Surrogate-model predictions

Task: estimate the ML-predicted r2SCAN+rVV10 result for the orthorhombic ZrPtGe(001)/trigonal SrMg₂As₂(101̄1) interface (remark: this method failed a lab check: work of separation).
Answer: work of separation 1.47 J/m²

Q: What does ML-predicted r2SCAN+rVV10 give for the cubic CoSi(110)/hexagonal AlB₂(101̄1) interface?
A: The work of separation is 2.39 J/m².

Q: What does ML-predicted r2SCAN+rVV10 give for the cubic SrHg(100)/cubic CdTe(100) interface (remark: this method failed a lab check: work of separation)?
A: The work of separation is 1.28 J/m².

Q: What does ML-predicted r2SCAN+rVV10 give for the trigonal ZrTe₂(0001)/cubic C(111) interface (remark: this method failed a lab check: work of separation)?
A: The work of separation is 1.05 J/m².

Q: What does ML-predicted r2SCAN+rVV10 give for the orthorhombic Hf₃AlN(010)/trigonal CdAs₂O₆(101̄1) interface (remark: this method failed a lab check: work of separation)?
A: The work of separation is 4.68 J/m².

Task: estimate the ML-predicted r2SCAN+rVV10 result for Pm-3m NdZn(111) on F-43m GaSb(111)A (remark: this method failed a lab check: work of separation).
Answer: work of separation 2.14 J/m²

Q: What does ML-predicted r2SCAN+rVV10 give for P-3m1 Ni2In3(0001) on Fm-3m PrH2(111)?
A: The work of separation is 1.41 J/m².

Q: What does ML-predicted r2SCAN+rVV10 give for Hf(0001) on CaWO4(001) (scheelite structure) (remark: this method failed a lab check: a work of adhesion's change between two substrates)?
A: The work of separation is 2.16 J/m².

Q: What does ML-predicted r2SCAN+rVV10 give for the fcc Cu(110)/orthorhombic LaAsTe(101) interface (remark: this method failed a lab check: work of separation)?
A: The work of separation is 1.21 J/m².

Q: What does ML-predicted r2SCAN+rVV10 give for the cubic Laves phase ZrW₂(110)/D022 NbGa₃(112) interface?
A: The work of separation is 4.14 J/m².

Q: What does ML-predicted r2SCAN+rVV10 give for the orthorhombic W₂C(101)/hexagonal TaB₂(101̄2) interface?
A: The work of separation is 4.77 J/m².

Q: What does ML-predicted r2SCAN+rVV10 give for R-3m As(0001) on I4/mmm Pt2Si(100)?
A: The work of separation is 1.2 J/m².

Q: What does ML-predicted r2SCAN+rVV10 give for the tetragonal YB₄(100)/hexagonal NbN(101̄2) interface?
A: The work of separation is 2.75 J/m².

Q: What does ML-predicted r2SCAN+rVV10 give for Pm-3n Nb3Sn(100) on Fm-3m PbTe(100) (remark: this method failed a lab check: work of separation)?
A: The work of separation is 1.72 J/m².

Q: What does ML-predicted r2SCAN+rVV10 give for the cubic FeRh(111)/hexagonal CdSe(101̄0) interface (remark: this method failed a lab check: work of separation)?
A: The work of separation is 1.66 J/m².

Task: estimate the ML-predicted r2SCAN+rVV10 result for the tetragonal Fe₂B(101)/orthorhombic YSi(010) interface.
Answer: work of separation 2.73 J/m²

Task: estimate the ML-predicted r2SCAN+rVV10 result for the α-ThSiO₄(110)/cubic LiCl(100) interface.
Answer: work of separation 0.61 J/m²

Q: What does ML-predicted r2SCAN+rVV10 give for F-43m BeSe(110) on P3121 GeO2(10-10)?
A: The work of separation is 2 J/m².

Q: What does ML-predicted r2SCAN+rVV10 give for the tetragonal MnPd(101)/perovskite GdScO₃(100) interface (remark: this method failed a lab check: work of separation)?
A: The work of separation is 2.03 J/m².

Q: What does ML-predicted r2SCAN+rVV10 give for the Pt₃Sn(111)/Li₂SiO₃(100) interface (remark: this method failed a lab check: a work of adhesion's change between two substrates)?
A: The work of separation is 0.58 J/m².

Task: estimate the ML-predicted r2SCAN+rVV10 result for the Mg(0001)/SrF₂(110) interface (remark: this method failed a lab check: a work of adhesion's change between two substrates).
Answer: work of separation 0.41 J/m²

Q: What does ML-predicted r2SCAN+rVV10 give for the hexagonal Nb₂GaC(101̄0)/hexagonal WC(101̄0) interface?
A: The work of separation is 2.86 J/m².

Q: What does ML-predicted r2SCAN+rVV10 give for the trigonal Co₂AlSi₂(011̄1)/monoclinic Cu₂SnS₃(010) interface (remark: this method failed a lab check: work of separation)?
A: The work of separation is 1.66 J/m².

Task: estimate the ML-predicted r2SCAN+rVV10 result for the cubic TiW(110) [bcc (110)]/hexagonal Sm(0001) interface.
Answer: work of separation 3.01 J/m²